# ML estimates

Sc3ZrGa12 [P4/mmm]; ML-DFT (r2SCAN); energy width ΔE of the hyperbolic window 0.000 eV
Co3CsGe2 [Pnma, orthorhombic]; ML-DFT (r2SCAN); average interband ε₂ between 800 and 2500 nm 26.3
SnCr8Ta3 [P3m1, trigonal]; ML-DFT (r2SCAN); Fermi-surface rms average of vF 2.38 ×10⁵ m/s
Y5AgS8 [F-43m, cubic]; ML-DFT (r2SCAN); refractive index n 2.34
AgPtLa4 [F-43m, cubic]; ML-DFT (r2SCAN); average sound speed v_avg 1.62 km s⁻¹
AuNiO2 [P63/mmc, hexagonal]; ML-DFT (r2SCAN); ρλ 13.3 ×10⁻¹⁶ Ω m²
VEuCsSiTe6 [P212121, orthorhombic]; ML-r²SCAN+rVV10; phonon free energy at 1000 K -526 meV/atom
UCu2K2O4 [C2/m, monoclinic]; ML-r²SCAN+rVV10 shifted to the HSE06 gap; estimated E_onset − Eg 0.209 eV
Er2Cu2B2TeO10 [P21/c, monoclinic]; ML-DFT (r2SCAN) (remark: 4f levels left out); estimated Eg^SOC 1.18 eV
Pd5Sc12Mg18 [Pmma, orthorhombic]; ML-DFT (r2SCAN); volume 21.7 Å³/atom
Au7Al5Mg3HfCa3 [I-4m2, tetragonal]; ML-DFT (r2SCAN); R at λ = 450 nm 57.6 %
CoIrPO6 [P-31c]; ML-r²SCAN+U; phonon free energy at 200 K 73.9 meV/atom
NiRh5 [Cmmm]; ML-DFT (r2SCAN); magnetization 0.407 T
MgRhZn2 [P4/mmm]; ML-DFT (r2SCAN); lateral contraction ratio ν 0.323
In0.625Al0.3125Ga0.0625As–InGaAs (In fraction 0.5) heterointerface, pseudomorphic on InAs(110); ML-HSE06 + SOC; estimated bandgap of the first layer 0.64 eV
Mg9ZnCu4Pd2Rh2 [P4/mmm]; ML-DFT (r2SCAN); elastic stiffness constant C13 77 GPa
Pd4ScSi4 [I4/m, tetragonal]; ML-DFT (r2SCAN); elastic stiffness constant C44 47.1 GPa
ordered BaMg2Al0.5In0.5Pt [P4/mmm, tetragonal]; ML-DFT (r2SCAN); absorptance averaged over the solar spectrum in the opaque limit 51.8 %
Na6TaVS8 [P-4m2]; ML-DFT (r2SCAN); effective electron mass in the c direction 4.1 m_0
Mg2GeS4 [Pnma], Ga on Ge's site; ML-r²SCAN, against HSE06's band edges; ionization energy of the deepest defect level, measured from the nearer band edge 0.66 eV
InRu5Hf2B2 [P4/mbm, tetragonal]; ML-DFT (r2SCAN); ε2 at 633 nm 15.9
neodymium diselenide [P21/c, monoclinic]; ML-DFT (r2SCAN); effective LO phonon energy ħω_LO 20.3 meV
TaAsF10 [P-1, triclinic]; ML-r²SCAN+rVV10; estimated smallest same-k valence-to-conduction gap with SOC 6.23 eV
Al3CoNb3B2 [P-62m, hexagonal]; ML-DFT (r2SCAN); ε″ (interband, 1 eV) 34.0
CsNiRhF6 [Imma]; ML-r²SCAN shifted to the HSE06 gap; birefringence (λ = 589 nm) 0.068
Ta3Bi7O18 [P1, triclinic], Fe-on-Ta substitution; ML-DD-RSH-CAM (remark: further charges may be stable); trap depth Ec − Et (0/−) 3.13 eV
C14H12AgN2Te10 [P-1]; ML-r²SCAN+rVV10; CB1–CB2 separation 0.29 eV
Ni6Ge5As2S16 [P1, triclinic]; ML-DFT (r2SCAN); largest thickness-shear coupling k² 1.0 %
(10-10)-oriented Tc3C2 surface [P63/mmc, hexagonal]; ML-DFT (r2SCAN); isotropic part of the surface stress tensor (positive for tension) 2.24 N/m
Ca3La2Sb4 [P21/c, monoclinic]; ML-r²SCAN+rVV10; elastic stiffness constant C66 30.0 GPa
ZnHfAgSi [F-43m]; ML-DFT (r2SCAN); unscreened Drude plasma energy 5.06 eV
Ca4Be3H14 [P-62m]; ML-DFT (r2SCAN); non-SOC r2SCAN band gap 3.82 eV